Surrogate-model predictions

We ran estimated HSE06 on a Ba–Si defect pair (Ba_Hf–Si_O) in monoclinic hafnium oxide [P21/c] and found that its binding energy of the complex (Ba_Hf^0 + Si_O^6+ ⇌ (Ba_Hf–Si_O)^6+, positive = bound) is 2.53 eV.